Surrogate-model predictions

| Compound | Functional | Remark | Separation work [J/m^2] |
|---|---|---|---|
| N-terminated Ta2N(−12−11)–Os(0001) interface | ML-r2SCAN+rVV10 | this method has passed no lab check, and failed one on pairs that react | 4.45 |